Estimated by a model fitted to DFT

{"formula": "wurtzite aluminium nitride", "case": "Cl interstitial defect paired with a native N interstitial", "xc": "ML-estimated HSE06 hybrid DFT", "binding energy (positive if they attract) (Fermi level at the valence band's top) [eV]": -0.19}
{"formula": "bixbyite In2O3", "sg": "Ia-3", "case": "P on In's site next to interstitial Na", "xc": "ML-estimated HSE06 hybrid DFT", "binding energy (positive if they attract) (P_In(0) + Na_i(+1) → P_In–Na_i(+1)) [eV]": 0.55}